NiMnO3 in R-3, (0001) surface, from the bulk band edges | ML-r2SCAN+U | ionisation energy 5.72 eV
PbSiTeO6 in P312, (10-12) surface, from the bulk band edges | ML-HSE06 hybrid DFT | ionisation energy 7.53 eV
gamma-nickel(II) orthosilicate, (210) surface plane, from the bulk band edges | ML-r2SCAN+U | ionisation energy 7.00 eV
Cs$_2$Li$_2$SeTe in P4mm, tetragonal, (110) surface plane, from the bulk band edges | ML-HSE06 hybrid DFT | ionisation energy 3.85 eV
LiTaSe$_3$ (lithium tantalum selenide) in Pnma, orthorhombic, (010) surface plane, from the bulk band edges | ML-r2SCAN meta-GGA | ionisation energy 5.48 eV
Y-211 (BaY$_2$CuO$_5$) in Immm, orthorhombic, (100) surface plane, from the bulk band edges | ML-r2SCAN+U | ionisation energy 3.78 eV
CsBaTaO4 in P4/nmm, (100) surface, from the bulk band edges | ML-r2SCAN meta-GGA | ionisation energy 3.85 eV
Cl$_7$F$_3$Sb$_2$ in C2, monoclinic, (011) surface plane, from the bulk band edges | ML-r2SCAN meta-GGA | ionisation energy 8.60 eV
In$_3$S$_4$Sb in I$\bar{4}$2d, tetragonal, (100) surface plane, from the bulk band edges | ML-HSE06 hybrid DFT | ionisation energy 5.57 eV
CuInO$_3$ (copper indium oxide) in R$\bar{3}$, rhombohedral, (3$\bar{2}$$\bar{1}$2) surface plane, from the bulk band edges | ML-r2SCAN meta-GGA | ionisation energy 6.66 eV
Be$_6$Ga$_6$Ge$_3$O$_{25}$Si$_2$ in Ccc2, orthorhombic, (010) surface plane, from the bulk band edges | ML-r2SCAN meta-GGA | ionisation energy 8.20 eV
Ho2Te3 in C2/m, (11-2) surface, from the bulk band edges | ML-HSE06 hybrid DFT (remark: 4f levels left out) | ionisation energy 5.22 eV
apatite-type FO$_{12}$Sr$_5$V$_3$, (0001) surface plane, from the bulk band edges | ML-HSE06 hybrid DFT | ionisation energy 6.98 eV
Li$_3$CaAgO$_3$ (lithium calcium silver oxide) in I4$_1$, tetragonal, (110) surface plane, from the bulk band edges | ML-r2SCAN meta-GGA | ionisation energy 3.93 eV
Ni$_2$SnO$_4$ (nickel tin oxide) in Cmmm, orthorhombic, (110) surface plane, from the bulk band edges | ML-HSE06 hybrid DFT | ionisation energy 6.59 eV
AlBi2BrCl4Se2 in P-1, (-111)-oriented surface, from the bulk band edges | ML-r2SCAN+rVV10 | ionisation energy 6.64 eV
Mn5O8 in C2/m, (010) surface, from the bulk band edges | ML-HSE06 hybrid DFT | ionisation energy 6.51 eV
HfS$_5$SeZr in Pm, monoclinic, (13$\bar{1}$) surface plane, from the bulk band edges | ML-HSE06 hybrid DFT | ionisation energy 6.08 eV
Cs3AlTlSb3 in P63mc, (10-10) surface, from the bulk band edges | ML-r2SCAN+rVV10 | ionisation energy 2.51 eV
Ba3Pd2O8 in C2, (001) surface, from the bulk band edges | ML-HSE06 hybrid DFT | ionisation energy 4.66 eV
Ga$_4$Sb$_3$Se$_4$ in P312, trigonal, (11$\bar{2}$0) surface plane, from the bulk band edges | ML-HSE06 hybrid DFT | ionisation energy 5.16 eV
strontium pyroniobate (Sr$_2$Nb$_2$O$_7$) in Cmc2$_1$, orthorhombic, (110) surface plane, from the bulk band edges | ML-r2SCAN meta-GGA | ionisation energy 6.16 eV
Na2CdS2 in Ibam, (110) surface, from the bulk band edges | ML-r2SCAN meta-GGA | ionisation energy 4.32 eV
Si in Fd-3m, (100) surface, from the bulk band edges | ML-HSE06 hybrid DFT | ionisation energy 5.33 eV
Fr2KNbTe4 in C2/c, (111) surface, from the bulk band edges | ML-r2SCAN+rVV10 | ionisation energy 4.15 eV
Ca$_2$S$_6$SbSc in P2$_1$/c, monoclinic, (010) surface plane, from the bulk band edges | ML-r2SCAN meta-GGA | ionisation energy 6.46 eV
GaInP$_2$ (gallium indium phosphide) in R3m, rhombohedral, (11$\bar{2}$0) surface plane, from the bulk band edges | ML-HSE06 hybrid DFT | ionisation energy 5.45 eV
Cd$_3$O$_5$Te in P3$_1$21, trigonal, (01$\bar{1}$2) surface plane, from the bulk band edges | ML-HSE06 hybrid DFT | ionisation energy 6.03 eV
KOH·4H2O in P21/c, (11-1) surface, from the bulk band edges | ML-r2SCAN+rVV10 | ionisation energy 6.11 eV
Fe$_4$GeO$_8$ in C2/m, monoclinic, (20$\bar{1}$) surface plane, from the bulk band edges | ML-HSE06 hybrid DFT | ionisation energy 9.18 eV
CsF in Fm-3m, (110) surface, from the bulk band edges | ML-HSE06 hybrid DFT | ionisation energy 6.70 eV
CaGa2O4 in Pnma, (001) surface, from the bulk band edges | ML-r2SCAN meta-GGA | ionisation energy 5.63 eV